Properties predicted by machine learning for real and hypothetical materials (not calculations)

With ML-r2SCAN shifted to the HSE06 gap, we obtain for Hf8O23Ra2Se2 (C2/c, monoclinic) a refractive index at long wavelengths of 1.99.

Calculations on GeMnO4 (P42/m, tetragonal) with ML-r2SCAN shifted to the HSE06 gap yield a refractive index at long wavelengths of 2.23.

Calculations on LaF3 (lanthanum fluoride) (P-3c1, trigonal) with ML-r2SCAN shifted to the HSE06 gap with spin–orbit coupling yield a refractive index at long wavelengths of 1.61.

Calculations on F2NiO6S2 (P-3, trigonal) with ML-r2SCAN+U+rVV10 shifted to the HSE06 gap yield a refractive index at long wavelengths of 1.563.

Calculations on ordered MgSiAs1.5P0.5 (C2, monoclinic) with ML-r2SCAN shifted to the HSE06 gap yield a refractive index at long wavelengths of 2.91.

Calculations on Cd3CoPtO6 (C2/c) with ML-r2SCAN+U shifted to the HSE06 gap yield a refractive index at long wavelengths of 2.30.

With ML-r2SCAN+rVV10 shifted to the HSE06 gap, we obtain for C12H12I2CuN2 (C2/c, monoclinic) a refractive index at long wavelengths of 1.91.

With ML-r2SCAN shifted to the HSE06 gap, we obtain for Rb2SeO4 (Pnma) a refractive index at long wavelengths of 1.597.

With ML-r2SCAN shifted to the HSE06 gap, we obtain for MgZnSi2As4 (I-4) a refractive index at long wavelengths of 3.10.

Calculations on CaO6TeV (P-31c, trigonal) with ML-r2SCAN shifted to the HSE06 gap with spin–orbit coupling yield a refractive index at long wavelengths of 1.99.

With ML-r2SCAN+rVV10 shifted to the HSE06 gap, we obtain for Cr2Cs2Hg2S9Y2 (R3m, rhombohedral) a refractive index at long wavelengths of 2.42.

With ML-r2SCAN shifted to the HSE06 gap, we obtain for CuLi11Nb4O48Te8Zr4 (P1, triclinic) a refractive index at long wavelengths of 2.06.

With ML-r2SCAN shifted to the HSE06 gap, we obtain for BBr2O3RbZn2 (R32, rhombohedral) a refractive index at long wavelengths of 1.60.

Calculations on Ba2HfO4 (I4/mmm, tetragonal) with ML-r2SCAN shifted to the HSE06 gap yield a refractive index at long wavelengths of 1.96.

With ML-r2SCAN shifted to the HSE06 gap, we obtain for As2Cr2O7 (C2/m, monoclinic) a refractive index at long wavelengths of 1.85.

With ML-r2SCAN shifted to the HSE06 gap, we obtain for AlNi3O12PtSb (P-1, triclinic) a refractive index at long wavelengths of 2.97.